Estimates, from a fitted model

Columns: ML-estimated E_g [electronvolts]; ML-estimated formation enthalpy [eV/atom]; ML-estimated bulk modulus K [GPa]; ML-estimated relative permittivity; ML-estimated Debye temperature [kelvin]
WCl3: 2.3, -0.96, 20.3, 4.77, 164
CsNaTe2S8: 2.1, -0.42, 15.3, 10.9, 171
CsPr0.02Er0.98ZnSe3: 2.5, -1.62, 27.4, 11.1, 179
Yb1.26Ga0.74Se3: 1.5, -1.53, 53, 13.4, 206
Cs2SnH2Br8: 3.0, -1.14, 9.4, 7.0, 107
Ag2In2Ge0.3Si0.7Se6: 1.7, -0.49, 36.6, 11.3, 180
Si0.9AgGe0.1B6: 2.1, -0.02, 154, 11.3, 729
Ir0.464Zr0.116Rh0.36Se2: 0.69, -0.58, 114, 20.4, 267